Output of a DFT surrogate for materials that may not exist (not first-principles results).

Calculations on CrO2Br2 in Cc with ML-r2SCAN+rVV10 yield a minimum lattice thermal conductivity of 0.38 W/m·K.
Calculations on In5Co2La in Immm with ML-r2SCAN (remark: probably metallic, and in good metals electrons carry most of the heat) yield a minimum lattice thermal conductivity of 0.57 W/m·K.
With ML-r2SCAN, we obtain for Fe3Ta2As2 in R3m a minimum lattice thermal conductivity of 1.1 W/m·K.
Calculations on TeAlGe in P3212 with ML-r2SCAN yield a minimum lattice thermal conductivity of 0.46 W/m·K.
Calculations on Cr8WTa3 in P3m1 with ML-r2SCAN (remark: probably metallic, and in good metals electrons carry most of the heat) yield a minimum lattice thermal conductivity of 1.1 W/m·K.
With ML-r2SCAN, we obtain for LiDySn in P-62m (remark: probably metallic, and in good metals electrons carry most of the heat) a minimum lattice thermal conductivity of 0.62 W/m·K.
Calculations on WTiAs4 in Cm with ML-r2SCAN (remark: probably metallic, and in good metals electrons carry most of the heat) yield a minimum lattice thermal conductivity of 1.0 W/m·K.
Calculations on Tl5Sm3 in Cmcm with ML-r2SCAN (remark: probably metallic, and in good metals electrons carry most of the heat) yield a minimum lattice thermal conductivity of 0.36 W/m·K.
With ML-r2SCAN, we obtain for SnAl2Sc3Gd3O14 in P321 a minimum lattice thermal conductivity of 1.3 W/m·K.
Calculations on AgYSe2 in R-3m with ML-r2SCAN yield a minimum lattice thermal conductivity of 0.46 W/m·K.
With ML-r2SCAN, we obtain for ScCo4Ge2 in P-421m (remark: probably metallic, and in good metals electrons carry most of the heat) a minimum lattice thermal conductivity of 1.0 W/m·K.
Calculations on RuMoMnTi in F-43m with ML-r2SCAN (remark: probably metallic, and in good metals electrons carry most of the heat) yield a minimum lattice thermal conductivity of 1.2 W/m·K.
With ML-r2SCAN, we obtain for ZnAl2Ge2 in P-6m2 (remark: probably metallic, and in good metals electrons carry most of the heat) a minimum lattice thermal conductivity of 0.75 W/m·K.
With ML-r2SCAN, we obtain for Pd9VMg2 in P4/mmm (remark: probably metallic, and in good metals electrons carry most of the heat) a minimum lattice thermal conductivity of 0.9 W/m·K.
Calculations on Ag4La3Ba in Cmc21 with ML-r2SCAN (remark: probably metallic, and in good metals electrons carry most of the heat) yield a minimum lattice thermal conductivity of 0.31 W/m·K.
Calculations on Cd2OF4 in C2/c with ML-r2SCAN+U yield a minimum lattice thermal conductivity of 0.71 W/m·K.